Estimated by a model fitted to DFT

trigonal lanthanum oxysulfide (0001) on trigonal Rb$_{2}$PtC$_{2}$(11$\bar{2}$0) by estimated r2SCAN+rVV10 => work of separation 0.54 J/m²
tetragonal Nb$_{3}$Si$_{2}$(110) on B1 sodium hydride (100) by estimated r2SCAN+rVV10 (remark: this method failed a lab check: work of separation) => work of separation 1.02 J/m²
hexagonal beryllium(0001) on cubic germanium(111) by estimated r2SCAN+rVV10 (remark: this method failed a lab check: work of separation) => work of separation 2.13 J/m²
R-3c LaCuO3(11-20) on Pnma CaZrO3(100) by estimated r2SCAN+rVV10 (remark: this method failed a lab check: work of separation) => work of separation 2.8 J/m²